Formula & Space group & System & Functional & Result \\
\hline
DyZrNS2 & C2/m & at 300 K & ML-r²SCAN & lattice thermal conductivity in 100 nm grains 3.3 W/(m K) \\
La$_2$CoAu & Amm2 & - & ML-r²SCAN & mean interband ε2 from 800 to 2500 nm 39 \\
In$_{0.875}$Al$_{0.125}$As$_{0.125}$P$_{0.875}$/In$_{0.9375}$Ga$_{0.0625}$As$_{0.4375}$P$_{0.5625}$ heterojunction, pseudomorphic on InP(001) & - & - & ML-HSE06 with spin–orbit coupling & estimated second layer's gap 0.9 eV \\
Sr$_6$Pa$_{10}$Al$_9$Co$_5$ & C2 & - & ML-r²SCAN & largest spin moment within a sphere 0.6 μB \\
Sr$_4$Zn$_2$CrMoO$_{12}$ & P$\bar{1}$ & - & ML-r²SCAN & electron mass (along c) 3 m_e \\
Ba$_3$Cu$_2$Al$_2$F$_{16}$ & P2$_1$ & - & ML-r2SCAN shifted to the HSE06 gap & efficiency of an ideal solar cell 0.5 μm thick by direct absorption 0 % \\
Sc$_3$CdSi$_2$Pt$_2$ & I4$_1$32 & - & ML-r²SCAN & interband ε2 (5 eV) 9 \\
Y$_4$CdSeS$_2$ & P2/m & - & ML-r²SCAN & reflectance (550 nm) 47 % \\
ScZr$_2$Ir & Immm & - & ML-r²SCAN & states at Fermi level with spin-orbit coupling 0.7 per eV per atom \\
LiBa$_4$GaAs$_4$ & Cm & - & ML-r²SCAN & density 5.0 g/cm³ \\
Bi5Ho8Ni4O21 & I4/m & - & ML-r2SCAN+U & electron mass (along c) 2.0 m_e \\
Mn$_6$NiTa & P4/mmm & - & ML-r²SCAN & magnetisation 0.72 T \\